Learned estimates of DFT results for materials that may not exist (not simulated directly).

compound & method & remark & result \\
\hline
a-BTaTe4/4H-SiC insulator-semiconductor interface & ML-r²SCAN with hybrid band edges & a learned potential made the glass; this method failed a lab check & conduction-band offset (BTaTe4 minus 4H-SiC) 0.54 eV \\
amorphous Tb0.7Ta0.3O1.54N0.17 on Ge7Sn & ML-r²SCAN with hybrid band edges & a learned potential made the glass; this method failed a lab check; 4f levels left out & conduction-band offset (Tb0.7Ta0.3O1.54N0.17 minus Ge7Sn) 2.74 eV \\
amorphous Ta0.7Sr0.3O2.05 on 4H-SiC & ML-r²SCAN with hybrid band edges & a learned potential made the glass; this method failed a lab check & conduction-band offset (Ta0.7Sr0.3O2.05 minus 4H-SiC) 0.33 eV \\
amorphous Ta1O2.14N0.24 on Si & ML-r²SCAN with hybrid band edges & a learned potential made the glass; this method failed a lab check & conduction-band offset (Ta1O2.14N0.24 minus Si) 0.48 eV \\
amorphous Zr2Sc2O7 on GaN & ML-r²SCAN with hybrid band edges & a learned potential made the glass; this method failed a lab check & conduction-band offset (Zr2Sc2O7 minus GaN) 1.51 eV \\
a-Al0.7Si0.3O0.37N0.86/SiGe3 insulator-semiconductor interface & ML-r²SCAN with hybrid band edges & a learned potential made the glass; this method failed a lab check & conduction-band offset (Al0.7Si0.3O0.37N0.86 minus SiGe3) 1.95 eV \\
amorphous GaYO3 on GaN & ML-r²SCAN with hybrid band edges & a learned potential made the glass; this method failed a lab check & conduction-band offset (GaYO3 minus GaN) 0.98 eV \\
a-Si0.7Ta0.3O2.15/SiGe insulator-semiconductor interface & ML-r²SCAN with hybrid band edges & a learned potential made the glass; this method failed a lab check & conduction-band offset (Si0.7Ta0.3O2.15 minus SiGe) 1.95 eV \\